formula	space group	case	method	remark	result
ZrRhAs	Pnma	(013) surface	ML-r2SCAN	-	electron work function 3.97 eV
amorphous As19Te51Se30	-	-	ML-r2SCAN+rVV10	a learned potential made the glass	formation energy relative to the pure elements 0.08 eV per atom
tin mercury beryllium selenide SnHgBe2Se4	I-42m, No. 121	Li_Sn, optimal growth conditions for forming the defect	ML-r2SCAN+rVV10 with HSE06 band edges	further charges may be stable	formation energy (EF = Eg/2) -0.18 eV
potassium bismuth titanium oxide KBiTiO4	P21/c, No. 14	-	ML-HSE06	-	estimated E_gap 4.35 eV
junction between gallium arsenide and InxGa1−xP (x = 0.6875) (substrate: GaAs0.0625P0.9375(001))	-	-	ML-HSE06 + SOC	this method failed a lab check	Ev(GaAs) - Ev(In0.6875Ga0.3125P) 0.42 eV
thallium uranium fluoride TlUF5	P21/c, No. 14	-	ML-HSE06	-	electronic dielectric constant 2.71
Pnma nickel monosilicide (011)/F-43m cadmium sulfide (110)	-	-	ML-r2SCAN+rVV10	this method failed a lab check	work of interfacial separation 1.18 J m⁻²
Al7V12NbO48	P21	-	ML-r2SCAN	-	shear modulus μ 36.5 GPa
TiAl3 on Si(110)	-	-	ML-r2SCAN	-	interfacial energy γ 1.01 J m⁻²
Cd2B2S5	P-3m1, No. 164	-	ML-r2SCAN+rVV10 and PBEsol+U	-	electronic dielectric constant 6.07
junction between In0.1875Ga0.8125As0.4375P0.5625 and gallium arsenide (substrate: GaAs(001))	-	-	ML-HSE06 + SOC	this method failed a lab check	Ec(GaAs) - Ec(In0.1875Ga0.8125As0.4375P0.5625) -0.13 eV
non-crystalline W27.7Al1.2O44.1N27.1	-	-	ML-r2SCAN with HSE06's shift	a learned potential made the glass; this method failed a lab check	estimated optical band gap Eg from the Tauc plot 3.06 eV
lanthanum silver iridium sulfide LaAgIr4S8	P-4m2, No. 115	-	ML-r2SCAN+rVV10	-	shear modulus μ 44.6 GPa
amorphous Ti49Si24V18Y9 oxynitride with 8% N	-	-	ML-r2SCAN	a learned potential made the glass	energy of formation (E_form) -2.76 eV per atom
V2O3(SeO4)2	C2/c, No. 15	Mo_V	ML-DD-RSH-CAM	further charges may be stable	(0/-) charge transition level above the VBM 4.27 eV
lithium copper oxide LiCuO2	I41/a, No. 88	-	ML-r2SCAN+U	-	conduction-band effective mass 1.33 m_0
Hf2PdCu3Li2	P3m1	-	ML-r2SCAN	-	K0 109 GPa
BiMnO4	Cmcm	(010) surface, from the bulk band edges	ML-HSE06	-	E_vac − E_VBM 7.73 eV
intermetallic Li3Ir3In2	P-4m2, No. 115	-	ML-HSE06	-	estimated E_gap 0.00 eV
Tl2Ni(H2P2O7)2·2H2O(010) surface	P-1, No. 2	from the bulk band edges	ML-HSE06	-	E_vac − E_VBM 7.57 eV
Rb2Ba2(CO3)3	I213	-	ML-HSE06	-	estimated E_gap 6.32 eV
lanthanum rhodium aluminum silicide LaRhAl4Si2	R-3, No. 148	(0001) slab	ML-r2SCAN	-	surface energy σ 1.13 J m⁻²
non-crystalline Al28.8Hf12.3O41.2N17.7	-	-	ML-r2SCAN+rVV10	a learned potential made the glass	mass density 5.60 g cm⁻³
junction between InAs1−xPx (x = 0.1875) and InxGa1−xAs (x = 0.6875) (substrate: InP(001))	-	-	ML-HSE06 + SOC	this method failed a lab check	Ev(InAs0.8125P0.1875) - Ev(In0.6875Ga0.3125As) 0.00 eV